Source of all values: a machine-learned model estimating the named method's output, not calculations or measurements. Some random noise has been added.

For a layer of V(110) on a substrate of V-ended cubic perovskite-type SrVO3(001) with Ti at 10.3 atoms per nm² sandwiched between them (remark: this method has passed no lab check, and failed one on pairs that react), surrogate r2SCAN+rVV10 gives the relaxed work of separation (impurity left on the energetically preferred surface) as 4.3 J/m2.
Going by surrogate r2SCAN+rVV10, the relaxed adhesion energy (work per area to split the interface, minimized over which surface keeps the impurity) for the TiAl(101)/Al-ended 211 MAX-type V2AlC(0001) stack with 3.0e14 H atoms per square centimetre between the layers (remark: this method has passed no lab check, and failed one on pairs that react) should be 2.61 J/m2.
The surrogate r2SCAN result for the relaxed work of separation of γ-LiAlO2-type LiAlO2(100) covered first with Cl at a dose of 5.2e14 cm^-2 and then with Ru(0001) (remark: not checked against measurements) is about 0.2 J/m2.
For the Ga(010)-on-molybdenum disilicide-type WSi2(101) interface carrying 8.6 atoms of Cl per square nanometre (remark: this method has passed no lab check, and failed one on pairs that react), surrogate r2SCAN+rVV10 gives the relaxed separation work (lower of the values for leaving the impurity on the film or on the substrate) as 0.62 J/m².
For the relaxed separation work (lower of the values for leaving the impurity on the film or on the substrate) of the Ru(0001)/delafossite-type PdCoO2(01-12) stack with 1/4 ML of B between the layers (remark: not checked against measurements), surrogate r2SCAN yields 2.4 J/m2.
The surrogate r2SCAN+rVV10 functional places the separation energy per unit area (after relaxation, impurity kept on the side that minimizes the energy) for TiN(001) on Si2N2O(110) (sinoite structure) with F at a dose of 8.7e14 cm^-2 between them (remark: this method failed its lab check) at 1.5 J/m2.
If surrogate r2SCAN is used for Al-ended Ta2AlC(0001) (211 MAX structure) covered first with 12.3 atoms/nm² of B and then with Al3Sc(111) (remark: not checked against measurements), the resulting relaxed work of separation (impurity left on the energetically preferred surface) is about 2.23 J/m2.
The value we adopt for the surrogate r2SCAN relaxed separation energy per unit area of the Ag(111)/Ni2B(112) (CuAl2 structure) junction incorporating 4.2 atoms/nm² of B (remark: not checked against measurements) is about 2.1 J/m2.
Surrogate r2SCAN predicts the relaxed work of adhesion for La2SiO5(-101) (X1 oxyorthosilicate structure) coated with V(110), with 4.1e14 atoms/cm² of Cr at the boundary (remark: not checked against measurements) to be about 1.1 J/m².
Density functional theory with surrogate r2SCAN puts the work of separation (relaxed, with the impurity staying on whichever surface gives the lower energy) for NiAl(110)/Y-ended aluminium diboride-type YB2(0001) with Cr at 11.7 atoms per nm² between film and substrate (remark: not checked against measurements) at 2.3 J/m².
The surrogate r2SCAN+rVV10 impurity-modified work of separation for Mo-ended MoB2(0001) (rhombohedral MoB2 structure) coated with Au(111), with Ti at an areal density of 9.1 nm^-2 at the boundary (remark: this method has passed no lab check, and failed one on pairs that react) is 4.5 J/m².
